Machine-learning estimates, not calculations

{"compound": "P4/mmm Ba2Nb5O9(001) deposited on P-3m1 Sc2C(0001)", "method": "estimated r2SCAN+rVV10", "work of separation [J/m²]": 2.34}
{"compound": "Pm-3m SrMnO3(100) on Pnma BaCO3(101)", "method": "estimated r2SCAN+rVV10", "work of separation [J/m²]": 1.15}
{"compound": "Pnma Co2Si(101) deposited on P63/mmc Li3P(0001)", "method": "estimated r2SCAN+rVV10", "remark": "this method failed a lab check: work of separation", "work of separation [J/m²]": 1.9}
{"compound": "Fm-3m ErSb(100) deposited on Im-3m Ir3Ge7(100)", "method": "estimated r2SCAN+rVV10", "work of separation [J/m²]": 1.45}
{"compound": "P-6m2 LiPd(0001) deposited on P6322 Ni3N(11-21)", "method": "estimated r2SCAN+rVV10", "work of separation [J/m²]": 3.42}
{"compound": "Cr(110)/CdF2(111)", "method": "estimated r2SCAN+rVV10", "remark": "this method failed a lab check: a work of adhesion's change between two substrates", "work of separation [J/m²]": 1.74}
{"compound": "Pm-3m CuAu3(100) deposited on Cmcm Pd3Te2(110)", "method": "estimated r2SCAN+rVV10", "work of separation [J/m²]": 2.2}
{"compound": "Cmcm YGe3(010) on P4/nmm AgLaOS(102)", "method": "estimated r2SCAN+rVV10", "remark": "this method failed a lab check: work of separation", "work of separation [J/m²]": 1.7}
{"compound": "CuAu(101)/YAlO3(100)", "method": "estimated r2SCAN+rVV10", "remark": "this method failed a lab check: a work of adhesion's change between two substrates", "work of separation [J/m²]": 1.08}
{"compound": "R-3m PdCoO2(0001) deposited on Pm-3m SmRh(111)", "method": "estimated r2SCAN+rVV10", "work of separation [J/m²]": 4.63}
{"compound": "Fm-3m InTe(111) deposited on Cmc21 MoP2(111)", "method": "estimated r2SCAN+rVV10", "work of separation [J/m²]": 1.23}
{"compound": "P-62m Pt2Ge(10-10) deposited on Pm-3m Ni3Si(110)", "method": "estimated r2SCAN+rVV10", "work of separation [J/m²]": 3.88}
{"compound": "P-31c Ti3O(10-10) on Im-3m Nb(110)", "method": "estimated r2SCAN+rVV10", "work of separation [J/m²]": 3.7}
{"compound": "In(101)/β-silicon nitride-type Si3N4(10−10)", "method": "estimated r2SCAN+rVV10", "remark": "this method failed its lab check", "work of separation [J/m²]": 1.01}
{"compound": "P63/mmc Ti2InN(0001) on Pnma Ni2Ge(001)", "method": "estimated r2SCAN+rVV10", "work of separation [J/m²]": 5.08}
{"compound": "F-43m CuI(100) deposited on Pnma YF3(010)", "method": "estimated r2SCAN+rVV10", "work of separation [J/m²]": 0.23}
{"compound": "I-42m Cu2ZnGeSe4(001) deposited on I-42m Ag2ZnSnS4(001)", "method": "estimated r2SCAN+rVV10", "work of separation [J/m²]": 1.13}
{"compound": "Pm-3n Mo3Si(100) deposited on Pnma Sr2Si(100)", "method": "estimated r2SCAN+rVV10", "remark": "this method failed a lab check: work of separation", "work of separation [J/m²]": 1.94}
{"compound": "AgMg(110) on Na2O(110) (antifluorite structure)", "method": "estimated r2SCAN+rVV10", "remark": "this method failed a lab check: a work of adhesion's change between two substrates", "work of separation [J/m²]": 1.14}
{"compound": "Fm-3m K2Se(110) deposited on F-43m GaAs(100)", "method": "estimated r2SCAN+rVV10", "work of separation [J/m²]": 0.64}
{"compound": "C2/m AlNbO4(110) deposited on F-43m InAs(110)", "method": "estimated r2SCAN+rVV10", "work of separation [J/m²]": 0.56}
{"compound": "Pmmn Cu3Al(100) on Fm-3m K2Te(111)", "method": "estimated r2SCAN+rVV10", "remark": "this method failed a lab check: work of separation", "work of separation [J/m²]": 0.43}
{"compound": "Im-3m Nb(110) deposited on P-4m2 AlInP2(100) [zincblende (110)]", "method": "estimated r2SCAN+rVV10", "remark": "this method failed a lab check: work of separation", "work of separation [J/m²]": 2.62}
{"compound": "Fd-3m Ge(110) deposited on I-42d AgAlS2(101)", "method": "estimated r2SCAN+rVV10", "work of separation [J/m²]": 1.08}
{"compound": "P-4m2 InGaSb2(100) [zincblende (110)] deposited on Fm-3m SrTe(100)", "method": "estimated r2SCAN+rVV10", "work of separation [J/m²]": 0.32}
{"compound": "Pnma SrH2(100) deposited on R-3m NaHoS2(10-11)", "method": "estimated r2SCAN+rVV10", "work of separation [J/m²]": 0.7}
{"compound": "I41/amd CaCrO4(110) deposited on P21/c Ba2TiO4(010)", "method": "estimated r2SCAN+rVV10", "work of separation [J/m²]": 0.99}
{"compound": "Fd-3m ZrW2(110) on Fdd2 Y3Ge5(010)", "method": "estimated r2SCAN+rVV10", "work of separation [J/m²]": 3.41}
{"compound": "P21/c La2Si2O7(001) on Pna21 BiInO3(100)", "method": "estimated r2SCAN+rVV10", "work of separation [J/m²]": 1.45}
{"compound": "Fm-3m Ag(111) on Pnma ThS2(011)", "method": "estimated r2SCAN+rVV10", "remark": "this method failed a lab check: work of separation", "work of separation [J/m²]": 0.95}
{"compound": "P63/mcm Y5Ge3(10-10) deposited on P-3m1 SrMg2Sb2(0001)", "method": "estimated r2SCAN+rVV10", "remark": "this method failed a lab check: work of separation", "work of separation [J/m²]": 1.6}
{"compound": "P-3m1 SrMg2As2(10-11) deposited on P-3m1 Hf2N2S(01-11)", "method": "estimated r2SCAN+rVV10", "work of separation [J/m²]": 0.79}